Approximate values from a learned model (not first-principles results)

## α-uranium tetrafluoride oxide
ML-DFT-r2SCAN results
hole mass (in the ab plane): 15 m_e

## Al3Fe3Pt4Au2 (Cm)
ML-DFT-r2SCAN results
cohesive energy: 5.0 eV/atom

## Ca5 N5 Nb1 (Cm)
ML-r²SCAN+SOC results
r2SCAN gap with the coupling: 1.5 eV

## Br3 Np1 O1 (P4₂/mnm)
ML-r²SCAN+rVV10 results
distance to the next conduction band of its spin: 0.0 eV

## Ag1 Al1 S4 Zn2 (I4̄2m)
ML-DFT-r2SCAN results
size of hydrostatic d: 0.1 pC/N

## C1 F5 N1 O1 S1(011̄) surface (P1̄)
ML-DFT-r2SCAN results
filled surface states above valence top: 0.15 eV

## La2AgAlS5 (F-43m)
ML-DFT-r2SCAN results
vibrational free energy (600 K): -150 meV/atom

## H1 O2 Pa1 (Fmmm)
ML-r²SCAN+rVV10 shifted to the HSE06 gap results
birefringence at long wavelengths: 0.14

## Ag1 Ru1 Ti2 (R3̄m)
ML-DFT-r2SCAN results
spin polarisation at Fermi level: 14 %

## cubic ZnS(100) on tetragonal MgF₂(110)
ML-r²SCAN+rVV10 results
interface dipole: 0.3 eV

## Ga2 Ti9 Zn1 (P4/mmm)
ML-DFT-r2SCAN results
rms Fermi velocity: 2.2 ×10⁵ m/s

## Cu2 Te4 W1 (Pban)
ML-r²SCAN+rVV10 and r²SCAN results
hole polaron binding: 1.9 meV

## Ba2V3Rh2O13 (P3m1)
ML-DFT-r2SCAN results
remark: probably metallic, and in good metals electrons carry most of the heat
minimum lattice thermal conductivity: 1.0 W/(m K)

## tetragonal MnPt(101) on tetragonal Gd₂BiO₂(103)
ML-r²SCAN+rVV10 results
contact potential: 1.3 eV

## Ni6BGe2 (P-62m)
ML-DFT-r2SCAN results
mean sound speed: 3.3 km/s

## Bi1 Sb2 Sr6 (Immm)
ML-DFT-r2SCAN results
states at Fermi level with spin-orbit coupling: 0.32 per eV per atom

## H24 Li6 Sb1 Sn8 (C2/c)
ML-HSEsol results
volume: 14 Å³/atom

## AlGaN₂(0001)–PdSb₂ interface
ML-r²SCAN with HSE06 band edges results
remark: this method failed a lab check
hole barrier: 2.6 eV

## melt-quenched amorphous (HfO₂)₀.₇₇₃(Al₂O₃)₀.₁₁₇(Ta₂O₅)₀.₁₁
ML-r²SCAN+rVV10 results
remark: a learned potential made the glass
mean bond length: 2.04 Å

## As5 Ho4 Ni2 S6 Si2 (R3m)
ML-r²SCAN+rVV10 results
resistivity times mean free path along worst axis: 410 ×10⁻¹⁶ Ω m²

## La4 Mg5 Sr1 (P4/mmm)
ML-DFT-r2SCAN results
bulk over shear modulus: 1.6

## 3C-SiC(110)–NiAs interface
ML-r²SCAN with HSE06 band edges results
remark: this method failed a lab check
hole barrier: 1.6 eV

## NbS2Br2 (P-1), Sb on S's site
ML-r²SCAN+rVV10, against HSE06's band edges results
defect's deepest level, from the nearer band edge: 1.0 eV

## LuPdSn (P-62m)
ML-DFT-r2SCAN results
transverse sound speed: 2.1 km/s